A fitted model's guesses for materials that may not exist (not simulated directly).

Task: estimate the ML-r2SCAN+rVV10 with HSE06 band edges result for monoclinic molybdenum dioxide (10-1)/rhombohedral zinc hexafluorostannate (01-12) (remark: this method failed a lab check).
Answer: electron Schottky barrier 1.03 eV

Task: estimate the ML-r2SCAN+rVV10 result for a NaCl-type holmium monosulfide (100)/orthorhombic Nb3B4(001) junction (remark: this method failed a lab check).
Answer: work of separation per unit area 2.21 J m-2

Task: estimate the ML-r2SCAN result for CaAg2F8 [I-4, #82].
Answer: rigidity modulus 12.2 GPa

Q: What does ML-r2SCAN+rVV10 give for a tetragonal Rb2CaH4(001)/cubic zinc sulfide (110) junction (remark: this method failed a lab check)?
A: The work of separation per unit area is 0.43 J m-2.

Task: estimate the ML-r2SCAN result for Ti5CuAl6 [Cmmm].
Answer: predicted energy band gap 0.00 eV

Q: What does ML-r2SCAN+rVV10 give for SnTeGaOx glass (Sn:Te:Ga = 48:42:10) (remark: a learned potential made the glass)?
A: The mass density is 5.88 g cm⁻³.

Task: estimate the ML-r2SCAN result for Ba2AgF8 [Immm, #71].
Answer: E_f -2.81 eV per atom

Task: estimate the ML-HSE06 + SOC result for GaSb0.375As0.625/Hg0.3125Mg0.6875S0.9375Te0.0625, coherently strained to (001)-oriented InP (remark: this method failed a lab check).
Answer: conduction band offset Ec(Hg0.3125Mg0.6875S0.9375Te0.0625) − Ec(GaAs0.625Sb0.375) -0.09 eV

Q: What does ML-r2SCAN+rVV10 give for P63/mmc Tb(10-10) on I-43d Bi4Si3O12(100) (remark: this method failed a lab check)?
A: The work of separation per unit area is 4.12 J m-2.

Q: What does ML-r2SCAN give for Na4TaSb3F24 [P21, #4] (remark: without LO-TO splitting)?
A: The ω_max(Γ) is 709 cm⁻¹.

Q: What does ML-r2SCAN+U give for CrCoMoO6 [P-421m, #113]?
A: The rigidity modulus is 115 GPa.

Q: What does ML-r2SCAN+rVV10 give for an orthorhombic antimony selenide (100)/tetragonal potassium azide (001) junction (remark: this method failed a lab check)?
A: The work of separation per unit area is 0.21 J m-2.

Q: What does ML-r2SCAN+rVV10 give for a fcc platinum(100)/tetragonal Zr3GeO8(001) junction, fit 2 (remark: this method failed a lab check)?
A: The work of separation per unit area is 1.39 J m-2.

Q: What does ML-HSE06 + SOC give for CdTe0.8125Se0.1875/indium antimonide, coherently strained to (001)-oriented CdTe (remark: this method failed a lab check)?
A: The valence band offset Ev(CdSe0.1875Te0.8125) − Ev(InSb) is -0.73 eV.

Task: estimate the ML-HSE06 + SOC result for In0.125Al0.125Ga0.75As0.375P0.625/Ga0.4375In0.5625P, coherently strained to (001)-oriented Si0.25Ge0.75 (remark: this method failed a lab check).
Answer: valence band offset Ev(In0.125Al0.125Ga0.75As0.375P0.625) − Ev(In0.5625Ga0.4375P) 0.12 eV

Task: estimate the ML-r2SCAN+rVV10 result for C8H16F4O2S [P-1, #2].
Answer: hole effective mass 14.8 m0